In place of calculations or measurements, all entries below give a machine-learned model's estimate of what the named method would yield. Some random noise has been added.

In ML-estimated HSE, the binding energy (positive if they attract) (between neutral defects) associated with Te on N's site next to Ti on Si's site in beta-Si3N4 (P63/m) is about 1.55 eV.
The ML-estimated HSE value of the binding energy (positive if they attract) (between neutral defects) for the Ni–Br complex (Ni_Ge–Br_O) in α-quartz GeO2 (P3_121, no. 152) is 5.0 eV.
Note on As on O's site next to interstitial W in hexagonal La2O3 (P-3m1): association energy for neutral pair from neutral constituents (energy released on pairing) with ML-estimated HSE is about 4.25 eV.
The predicted complex binding energy for neutral pair from neutral constituents (> 0 is attractive) for a defect pair of sulfur incorporated on the oxygen sublattice and the tungsten interstitial in corundum (alumina), using ML-estimated HSE, is 0.5 eV.
Within the ML-estimated HSE approximation, the binding energy (positive if they attract) (between neutral defects) for Mn replacing In neighboring a Cu interstitial defect in zinc blende indium phosphide takes the value 1.04 eV.
The short answer is that the ML-estimated HSE E_b for neutral pair from neutral constituents (positive = bound) for vanadium on Hf's site next to interstitial Pd in HfO2 (Pca21) is 2.07 eV.
Entry for the V_{O}-Ag_{Si} complex in HfSiO4 (I41/amd): ML-estimated HSE binding energy (neutral pair from neutral constituents, positive if bound) = 6.7 eV.
The ML-estimated HSE number for the pair binding energy for neutral pair from neutral constituents (> 0 is attractive) of a nearest-neighbor W_i–C_Se pair in zinc selenide (ZnSe) is 4.4 eV.
If ML-estimated HSE is used for Mo on Zn's site next to interstitial Ta in zinc-blende ZnS (F-43m), the resulting pairing energy (positive = bound) for neutral pair from neutral constituents is 2.7 eV.
The table lists the ML-estimated HSE pair stabilization energy (energy saved by combining two neutral defects into a neutral complex) for a defect pair in 1L-MoS2 with the Cr-on-Mo substitution next to Pt occupying one Mo site as 0.78 eV.
Method: ML-estimated HSE; property: E$_{bind}$ (neutral defects, energy released on pairing); structure: W on Zn's site next to interstitial Au in InGaZnO4 (P2/m, an ordered alloy); value: 1.5 eV.
ML-estimated HSE | a N–Ag defect pair (N_C–Agᵢ) in 3C-silicon carbide | complex binding energy for neutral pair from neutral constituents (positive if bound) | 1.88 eV
Entry for the (Na_Al + Mo_i) complex in zinc-blende AlAs: ML-estimated HSE binding energy Eb (> 0 is attractive) for neutral pair from neutral constituents = about 2.5 eV.
In the case of the ($\mathrm{V_{Hf}}$–$\mathrm{Ni_{i}}$) defect complex in ferroelectric orthorhombic hafnium dioxide, the binding energy (positive if they attract) (between neutral defects) from ML-estimated HSE is 7.9 eV.
Checked the ML-estimated HSE pairing energy (neutral defects, > 0 is attractive) for interstitial Ag next to interstitial Pt in zinc-blende GaSb (F-43m) and got 0.76 eV.
Here the defect-pair binding energy (all species neutral, positive for attraction) for a defect pair in 1L-MoSe2 with the Pt adatom next to an added Li atom on top of the layer is given by ML-estimated HSE as 1.2 eV.
[ML-estimated HSE] The binding energy (positive if they attract) (between neutral defects) for the Ni_i–Bi_Hf pair in o-HfO2 (Pca2_1) is 1.7 eV.
Method: ML-estimated HSE; property: binding energy (positive if they attract) (between neutral defects); structure: Va$_{Se}$–Co$_{i}$ in ZnSe; value: 2.35 eV.
